# A fitted model's guesses

Calculations on F_O in BaAl2(P2O7)2 (P-1, No. 2) (in the growth that favours it most) with ML-r2SCAN with HSE06 band edges (remark: further charges may be stable) yield an E_form (E_F at midgap) of 1.3 eV.

Calculations on hexagonal La(0001) on rhombohedral LaCuO2(11-20) with ML-r2SCAN+rVV10 (remark: this method failed a lab check) yield a work of separation of 1.6 J/m2.

With ML-r2SCAN+rVV10, we obtain for amorphous Ca55Si45 oxide (remark: a learned potential made the glass) an energy of formation of -3.2 eV atom⁻¹.

Calculations on Pd3Mo on amorphous HfO2 with ML-r²SCAN (remark: a learned potential made the glass) yield an unrelaxed work of separation of 1.4 J/m2.

Calculations on amorphous In68Si22Ga10 oxide with ML-r2SCAN+rVV10 (remark: a learned potential made the glass) yield a ρ of 5.7 g cm⁻³.

With ML-r²SCAN, we obtain for V_O^0 in dibarium stannate (Ba2SnO4) (I4/mmm, No. 139) (O-rich) a defect formation enthalpy ΔH_f of 4.7 eV.

Calculations on the (10-11) surface of Y2ScZn6 (P6/mmm) with ML-r²SCAN yield a WF of 3.6 eV.

With ML-r2SCAN+rVV10, we obtain for TaN(100)/single-layer MoSi2N4 an unrelaxed work of separation W_sep of 0.9 J/m2.